# Output of a DFT surrogate

Within ML-r²SCAN, AuInGeTe4 (I-4) (temperature: 300) is found to have a directionally averaged lattice thermal conductivity κl at 300 K for a monoisotopic composition (Peierls–Boltzmann equation, r2SCAN) of 1.05 W/mK. B2 potassium bromide (at 300 kelvin) was studied in ML-r2SCAN+rVV10, where its κL (isotopically pure) equals 1.48 W/mK. Within ML-r2SCAN+rVV10, CaAl3Ag5S8 (#164) (at 300 kelvin) is found to have a κL (isotopically pure) of 0.70 W/mK. Ca2Si4GeAs2O15 (#2) (temperature: 300) was studied in ML-r²SCAN, where its directionally averaged lattice thermal conductivity κl at 300 K for a monoisotopic composition (Peierls–Boltzmann equation, r2SCAN) equals 2.66 W/mK. Within ML-r²SCAN, TlGdW2O8 (I-4) (at 300 K) is found to have a κL (isotopically pure) of 1.50 W/mK. Within ML-r²SCAN, Ra2LaAsO6 (#225) (at 300 kelvin) is found to have a κL (isotopically pure) of 4.5 W/mK. Within ML-r2SCAN+rVV10, Cs2ZnSnTe4 (#29) (temperature: 300) is found to have a directionally averaged lattice thermal conductivity κl at 300 K for a monoisotopic composition (Peierls–Boltzmann equation, r2SCAN) of 0.40 W/mK. In4Ga16As15N5 (#4) was studied in ML-r2SCAN+rVV10, where its directionally averaged lattice thermal conductivity κl at 300 K for a monoisotopic composition (Peierls–Boltzmann equation, r2SCAN) equals 14.1 W/mK. LiInSe2 (C2/c) (at 300 K) was studied in ML-r2SCAN+rVV10, where its κL (isotopically pure) equals 1.27 W/mK. BaSrLaAlSe5 (#69) (temperature: 300) was studied in ML-r²SCAN, where its directionally averaged lattice thermal conductivity κl at 300 K for a monoisotopic composition (Peierls–Boltzmann equation, r2SCAN) equals 0.75 W/mK. Within ML-r²SCAN, TaNb3Ga4O16 (#4) is found to have a directionally averaged lattice thermal conductivity κl at 300 K for a monoisotopic composition (Peierls–Boltzmann equation, r2SCAN) of 5.0 W/mK. Within ML-r²SCAN, Cd3ZnS4 (#186) is found to have a directionally averaged lattice thermal conductivity κl at 300 K for a monoisotopic composition (Peierls–Boltzmann equation, r2SCAN) of 8.9 W/mK. Within ML-r2SCAN+U+rVV10, AgInF6 (#2) (at 300 kelvin) is found to have a κL (isotopically pure) of 4.0 W/mK. Within ML-r²SCAN, MgCd3(SeO3)4 (#2) (temperature: 300) is found to have a directionally averaged lattice thermal conductivity κl at 300 K for a monoisotopic composition (Peierls–Boltzmann equation, r2SCAN) of 1.58 W/mK. Li2Co(SeO4)2·2H2O (#2) (at 300 kelvin) was studied in ML-r2SCAN+U, where its κL (isotopically pure) equals 2.58 W/mK. NaGaSnAs2 (R3m) (temperature: 300) was studied in ML-r2SCAN+rVV10, where its directionally averaged lattice thermal conductivity κl at 300 K for a monoisotopic composition (Peierls–Boltzmann equation, r2SCAN) equals 3.9 W/mK. Within ML-r2SCAN+rVV10, Ba8Sb2PNO2 (#63) (at 300 kelvin) is found to have a κL (isotopically pure) of 0.90 W/mK. Within ML-r²SCAN, CdIr2Se4 (#164) (at 300 kelvin) is found to have a κL (isotopically pure) of 1.73 W/mK. Within ML-r²SCAN, AuGaO2 (#194) (at 300 kelvin) is found to have a κL (isotopically pure) of 24.5 W/mK. HfMg8Sn3O16 (#20) was studied in ML-r²SCAN, where its directionally averaged lattice thermal conductivity κl at 300 K for a monoisotopic composition (Peierls–Boltzmann equation, r2SCAN) equals 9.1 W/mK. Within ML-r²SCAN, CdSiAsN (I212121) (at 300 K) is found to have a κL (isotopically pure) of 8.9 W/mK. Within ML-r2SCAN+U, Zn3CrNi6Te3PO22 (#2) (at 300 kelvin) is found to have a κL (isotopically pure) of 6.9 W/mK. Within ML-r2SCAN+U, Sn2NiTeO6 (#60) (at 300 kelvin) is found to have a κL (isotopically pure) of 1.81 W/mK. Within ML-r2SCAN+rVV10, Be2CON2 (#31) (at 300 kelvin) is found to have a κL (isotopically pure) of 111 W/mK.